Neural-network predictions for materials that may not exist:

CaPt3Ga3 [R-3, no. 148] by ML-r²SCAN → estimated band gap 0.00 eV